Surrogate-model predictions

When a cubic MgPd(100)/cubic LaTe(100) junction is calculated with estimated r2SCAN+rVV10, the work of separation is 2.12 J/m². When Fm-3m PbS(110) on F-43m BN(110) is calculated with estimated r2SCAN+rVV10, the work of separation is 0.44 J/m². We ran estimated r2SCAN+rVV10 on a bcc Na(111)/monoclinic CuAl(10-1) junction and found that its work of separation is 1.32 J/m². We ran estimated r2SCAN+rVV10 on a tetragonal VNi3(101)/tetragonal Th2N2Te(101) junction (remark: this method failed a lab check: work of separation) and found that its work of separation is 2.38 J/m².